ML-r2SCAN+rVV10 predicts that the NaHgTeI (010) surface (Pmma) has a surface energy of 0.2 J/m2.